Rough figures, taken from calculations and perturbed at random

Compound & Symmetry & System & Method & Remark & Migration barrier (in all three dimensions) [eV] \\
\hline
TiO2 & I41/amd & interstitial antimony diffusion, anatase, charge +5 & approximate r2SCAN & In r2SCAN a form with the displaced host atom further from the guest, or the host further rearranged, lies up to 0.4 eV below the lowest compact form & 2.03 \\